Estimated by a model fitted to DFT

## hexagonal CuScO₂(112̄0) with a tetragonal CaHI(001) overlayer
surrogate r2SCAN+rVV10 results
work of separation: 0.34 J/m2